orthorhombic YSi(010) on top of rhombohedral ScCl3(0001)
functional: ML-r2SCAN+rVV10 with HSE06 band edges
remark: this method failed a lab check
electron barrier: 0.7 eV

Zn6Au3Ag2 (Cmmm), (021) surface
functional: ML-r²SCAN
work function: 4.4 eV

Be3BN (R-3m), (10-14) surface
functional: ML-r²SCAN
work function: 3.4 eV

AgAuGeSe3 (Cc), (010) surface
functional: ML-r²SCAN
ionization energy: 5.8 eV

C3H9Cl3GaOP (Cc)
functional: ML-r2SCAN+rVV10
predicted band gap: 5.6 eV

In4Ir4Sr3 (I-43m)
functional: ML-r²SCAN
formation energy: -0.4 eV per atom

a-GeAsTeSe (atomic ratio Ge:As:Te:Se = 4:11:69:16)
functional: an ML model of a learned potential
density: 5.4 g/cm³

Ni2La2Ca (P4/mbm)
functional: ML-r²SCAN
plasma frequency: 2.7 eV

cubic LuPd(110)/tetragonal Fe2B(101)
functional: ML-r2SCAN+rVV10
remark: this method failed a lab check
work of separation: 3.1 J/m²

CrYO4 (C2/c), (010) surface, from the bulk band edges
functional: ML-HSE06
ionization energy: 7.2 eV

Fm-3m BaSe(100) on P-4m2 AlInP2(112) [zincblende (110)]
functional: ML-r2SCAN+rVV10 with HSE06 band edges
valence offset (film less substrate): -0.4 eV

GaTaO4 (Pbcn), Ir on Ga's site
functional: an ML model of the study of a defect (r2SCAN, against HSE06's band edges)
remark: further charges may be stable
defect's formation energy in mid-gap, under the growth that favours it: 0.6 eV

Fe3In3Y2Li2O20 (Cmmm)
functional: ML-r2SCAN+U
shear modulus: 53 GPa

In0.625Ga0.375As/In0.875Al0.125As0.6875P0.3125 on InP(110)
functional: ML-HSE06+SOC
remark: this method failed a lab check
electron barrier from the first layer into the second: 0.2 eV

Sc6TePt4Se6 (Cm)
functional: an ML model of the bands' velocities (r2SCAN, with PBEsol's spin-orbit correction)
plasma energy in r2SCAN: 1.6 eV

1L HfS2 contacted by Ti2CCl2
functional: ML-r2SCAN+rVV10 with HSE06 band edges
remark: this method failed a lab check
electron barrier: 0.2 eV

C14H10FNO3S (P-1)
functional: ML-r2SCAN+rVV10
electron effective mass: 8 electron masses

Cs2GeF6 (Fm-3m)
functional: ML-rev-vdW-DF2
formation energy: -2.9 eV per atom

ZrCuGeB amorphous alloy (atomic ratio Zr:Cu:Ge:B = 49:21:20:10)
functional: ML-r²SCAN
remark: a learned potential made the glass
density: 6.8 g/cm³

a-Ga–Zn–O (23 at.% Ga, 21.2 at.% Zn and 55.8 at.% O)
functional: ML-r²SCAN
remark: a learned potential made the glass
static dielectric constant: 12

Zr3K2OF12 (Fmm2)
functional: ML-r²SCAN
static dielectric constant: 10

WNb2La2BaO12 (I4_1/a)
functional: ML-r²SCAN
shear modulus: 35 GPa

GaNi2Si (P6_3/mmc)
functional: ML-r²SCAN
formation energy: -0.4 eV per atom

MgIr2/GaN(0001) Schottky contact
functional: ML-r2SCAN with HSE06 band edges
remark: this method failed a lab check
electron barrier: 1.2 eV